ML estimates (not simulated directly).

compound	symmetry	system	method	remark	result
MgGeF4	C2/c	-	ML-HSE06	-	predicted bandgap 5.20 eV
NbBi3O7	P-1	-	ML-r2SCANh	without LO-TO splitting	maximum zone-center phonon frequency (no LO-TO splitting) 830 cm^-1
tetrapalladium sulfide (001) on cubic tantalum nitride (100)	-	-	ML-r2SCAN+rVV10	this method failed a lab check	W_sep 3.21 J/m²
titanium(0001)/Ti-terminated Mn5Si3-type pentatitanium trisilicide (0001) interface	-	-	ML-r2SCAN+rVV10	this method failed a lab check	W_sep 3.83 J/m²
CoFeSc2AlO7	P63mc	-	ML-HSE06	-	predicted bandgap 2.60 eV
La15As2P3Se10O5	P2	-	ML-r2SCAN	-	high-frequency dielectric constant 8.0
amorphous BBaOx (B:Ba = 73:27)	-	-	ML-r2SCAN+rVV10	a learned potential made the glass	modulus of elasticity in tension 43.4 GPa
BaBi2CoO2(PO4)2	P21/c	-	ML-r2SCAN+U	-	predicted bandgap 3.52 eV
GaSb3O6 (001)	P-1	-	ML-r2SCAN	-	surface energy per unit area 0.10 J/m²
VNi5Ir6	Immm	-	ML-r2SCAN	-	ΔEf -0.10 eV/atom
aluminum nitride (11-20) on cesium oxide (0001)	-	-	ML-r2SCAN+rVV10	this method failed a lab check	W_sep 0.30 J/m²
CaGaO4	I41/a	Si on O's site	ML-r2SCAN with HSE06 band edges	further charges may be stable	transition level ε(0/-1) measured from the VBM 3.05 eV
FeSi4As4	P1	Se on As's site, in the growth that favours it most	ML-r2SCAN with HSE06 band edges	further charges may be stable	formation energy with the Fermi level at midgap 0.57 eV
LaAg2	Fd-3m	-	ML-r2SCAN	-	resistivity ρ at 300 K 43.3 μΩ-cm
CsLaZnTe3	Cmcm	-	ML-r2SCAN+rVV10	-	bulk modulus K 19.8 GPa
BiW on an amorphous zirconia substrate	-	-	ML-r2SCAN	a learned potential made the glass	unrelaxed work of adhesion 0.22 J/m²